## LaSGe3 (I4mm)
ML-DFT-r2SCAN results
unscreened plasma energy of the conduction electrons: 4.8 eV